Estimated by a model fitted to DFT

[ML-estimated r²SCAN+rVV10] NiAs-type rhodium monotelluride (101̄0) deposited on trigonal Zr₅Te₆(112̄0): ideal work of separation (W_sep) = 1.31 J/m2
[ML-estimated r²SCAN+rVV10] P-6m2 WC(10-10) on P42/n Nb3Si(100): ideal work of separation (W_sep) = 4.27 J/m2
[ML-estimated r²SCAN+rVV10] antifluorite diiridium phosphide (111) deposited on fcc copper(100): ideal work of separation (W_sep) = 3.16 J/m2
[ML-estimated r²SCAN+rVV10] Pm-3m ZrRu(100) on Pm-3m PdCu3(100): ideal work of separation (W_sep) = 3.91 J/m2
[ML-estimated r²SCAN+rVV10] cubic BaMoO₃(110) deposited on ilmenite-type calcium stannate (101̄4) (remark: this method failed a lab check: work of separation): ideal work of separation (W_sep) = 1.81 J/m2
[ML-estimated r²SCAN+rVV10] cubic barium zirconate (110) deposited on pyrite-type platinum diarsenide (110): ideal work of separation (W_sep) = 1.28 J/m2
[ML-estimated r²SCAN+rVV10] cubic holmium monotelluride (100) deposited on trigonal lanthanum oxysulfide (011̄1) (remark: this method failed a lab check: work of separation): ideal work of separation (W_sep) = 0.75 J/m2
[ML-estimated r²SCAN+rVV10] tetragonal PdHg(101) deposited on monoclinic arsenic telluride (001) (remark: this method failed a lab check: work of separation): ideal work of separation (W_sep) = 0.87 J/m2
[ML-estimated r²SCAN+rVV10] cubic NiMnSb(110) deposited on tetragonal pentamolybdenum trisilicide (110): ideal work of separation (W_sep) = 3.12 J/m2
[ML-estimated r²SCAN+rVV10] tetragonal AgYTe₂(001) deposited on rhombohedral iridium trifluoride (101̄4): ideal work of separation (W_sep) = 2.23 J/m2
[ML-estimated r²SCAN+rVV10] α-GaGeTe(0001) deposited on tetragonal lanthanum oxytelluride (101): ideal work of separation (W_sep) = 0.34 J/m2
[ML-estimated r²SCAN+rVV10] wolframite indium niobate (110) deposited on β-TeO₃(011̄2): ideal work of separation (W_sep) = 1.58 J/m2